Properties predicted by machine learning for real and hypothetical materials (not first-principles results).

Compound	Symmetry	Functional	Remark	Result
Ca₂N₃O₅Ta₃	#36	ML-DFT (PBEsol)	-	estimated E_gap 1.87 eV
amorphous 35.1In₂O₃-50.7SnO₂-14.2Ga₂O₃ (mol%)	-	ML-r2SCAN+rVV10	a learned potential made the glass	energy of formation ΔE_f -1.81 eV atom⁻¹